Machine-learning estimates, not calculations

surrogate r2SCAN+rVV10 run on P21/m TaSe3(001) on P-3m1 CaZn2P2(0001) (remark: this method failed a lab check: work of separation) finished: work of separation = 0.5 J/m^2
surrogate r2SCAN+rVV10 run on film of WB2(0001) [P63/mmc] on Nb4N5(100) [I4/m] finished: work of separation = 3.6 J/m^2
surrogate r2SCAN+rVV10 run on P42/mnm TaO2(100) on Im-3m Na(100) finished: work of separation = 0.8 J/m^2
surrogate r2SCAN+rVV10 run on Pbcn FeAl3Si2(100) on I41/amd YPO4(110) (remark: this method failed a lab check: work of separation) finished: work of separation = 0.9 J/m^2
surrogate r2SCAN+rVV10 run on film of Ti3AlN(110) [Pm-3m] on Nb2Se(001) [C2/m] finished: work of separation = 2.7 J/m^2
surrogate r2SCAN+rVV10 run on Fm-3m BaO(100) on P-4m2 HgCdTe2(100) [zincblende (110)] finished: work of separation = 0.5 J/m^2
surrogate r2SCAN+rVV10 run on film of AgCl(100) [Fm-3m] on KBrO3(11-20) [R3m] finished: work of separation = 0.4 J/m^2
surrogate r2SCAN+rVV10 run on Fm-3m HfC(100) on P4/mmm CoPt(001) finished: work of separation = 3.2 J/m^2
surrogate r2SCAN+rVV10 run on film of PdGe(111) [Pnma] on NbB(001) [Cmcm] finished: work of separation = 3.2 J/m^2
surrogate r2SCAN+rVV10 run on film of LaCuO3(11-20) [R-3c] on Nb2GaC(10-10) [P63/mmc] finished: work of separation = 2.9 J/m^2
surrogate r2SCAN+rVV10 run on P63/mmc NbSe2(0001) on P63/mcm Hf5Si3(0001) finished: work of separation = 2.4 J/m^2
surrogate r2SCAN+rVV10 run on Sr(001) on YAlO3(100) (orthorhombic perovskite structure) (remark: this method failed a lab check: a work of adhesion's change between two substrates) finished: work of separation = 0.9 J/m^2
surrogate r2SCAN+rVV10 run on film of Hf5Ge3(10-10) [P63/mcm] on TiIr3(100) [Pm-3m] finished: work of separation = 5.7 J/m^2
surrogate r2SCAN+rVV10 run on Fm-3m Au(100) on P4/mmm CuAu(110) finished: work of separation = 2.7 J/m^2
surrogate r2SCAN+rVV10 run on film of Ag2O3(110) [Fdd2] on CuRhO2(10-14) [R-3m] finished: work of separation = 2.1 J/m^2
surrogate r2SCAN+rVV10 run on film of MgSe(100) [Fm-3m] on Sm2O2S(0001) [P-3m1] finished: work of separation = 0.8 J/m^2
surrogate r2SCAN+rVV10 run on F-43m BeSe(110) on Cmc21 Rb2S3(100) finished: work of separation = 0.6 J/m^2
surrogate r2SCAN+rVV10 run on film of NdS(100) [Fm-3m] on GeO2(100) [P42/mnm] (remark: this method failed a lab check: work of separation) finished: work of separation = 1.5 J/m^2
surrogate r2SCAN+rVV10 run on film of Si(110) [Fd-3m] on CdZnTe2(100) [P-4m2] [zincblende (110)] finished: work of separation = 1.2 J/m^2
surrogate r2SCAN+rVV10 run on film of Pt(100) [Fm-3m] on Si3Ge(110) [P-4m2] [diamond structure (100)] (remark: this method failed a lab check: work of separation) finished: work of separation = 4.4 J/m^2
surrogate r2SCAN+rVV10 run on film of Zr3Si(100) [P42/n] on LaCuO3(01-12) [R-3c] finished: work of separation = 8 J/m^2
surrogate r2SCAN+rVV10 run on P41212 TeO2(100) on R-3c Cr2O3(10-11) finished: work of separation = 0.8 J/m^2
surrogate r2SCAN+rVV10 run on P-3m1 TiS2(0001) on 4H SiC(10-10) finished: work of separation = 1.1 J/m^2
surrogate r2SCAN+rVV10 run on Pm-3m HoHg(111) on Pm-3m MgAg(110) finished: work of separation = 1.9 J/m^2